{"formula": "BaCo(PO4)2", "sg": "C2/m", "xc": "ML-r2SCAN+U shifted to the HSE06 gap", "birefringence at a wavelength of 589 nm": 0.4}